1. Pb(111)–ML SnS interface: ML-r2SCAN+rVV10 energy per unit area to separate the interface into unrelaxed slabs 0.47 J m⁻²
2. monolayer ZrNCl on Pd(110): ML-r2SCAN+rVV10 energy per unit area to separate the interface into unrelaxed slabs 0.65 J m⁻²
3. monolayer GaS on Bi(0001): ML-r2SCAN+rVV10 energy per unit area to separate the interface into unrelaxed slabs 0.21 J m⁻²
4. TiSe2–ML MoS2 interface: ML-r2SCAN+rVV10 energy per unit area to separate the interface into unrelaxed slabs 0.28 J m⁻²
5. Ru(11-20)–ML arsenene interface: ML-r2SCAN+rVV10 energy per unit area to separate the interface into unrelaxed slabs 4.71 J m⁻²
6. 1T-TaS2–ML MoTe2 interface: ML-r2SCAN+rVV10 energy per unit area to separate the interface into unrelaxed slabs 0.34 J m⁻²
7. monolayer GeS on Pt(110): ML-r2SCAN+rVV10 energy per unit area to separate the interface into unrelaxed slabs 3.66 J m⁻²
8. Ru(0001)–ML BiOCl interface: ML-r2SCAN+rVV10 energy per unit area to separate the interface into unrelaxed slabs 0.58 J m⁻²
9. Nb(110)–ML TiS3 interface: ML-r2SCAN+rVV10 energy per unit area to separate the interface into unrelaxed slabs 6.30 J m⁻²
10. Pd(100)–ML SnS2 interface: ML-r2SCAN+rVV10 energy per unit area to separate the interface into unrelaxed slabs 2.22 J m⁻²
11. monolayer Sb2Te3 on Co(10-10): ML-r2SCAN+rVV10 energy per unit area to separate the interface into unrelaxed slabs 2.26 J m⁻²
12. monolayer PdSe2 on In(001): ML-r2SCAN+rVV10 energy per unit area to separate the interface into unrelaxed slabs 0.68 J m⁻²
13. TaSe2–ML Bi2Se3 interface: ML-r2SCAN+rVV10 energy per unit area to separate the interface into unrelaxed slabs 0.26 J m⁻²
14. Sb(0001)–ML BiOCl interface: ML-r2SCAN+rVV10 energy per unit area to separate the interface into unrelaxed slabs 0.24 J m⁻²
15. Cu3Au(111)–ML BiOBr interface: ML-r2SCAN+rVV10 energy per unit area to separate the interface into unrelaxed slabs 0.41 J m⁻²
16. Pd(111)–ML MoTe2 interface: ML-r2SCAN+rVV10 energy per unit area to separate the interface into unrelaxed slabs 1.59 J m⁻²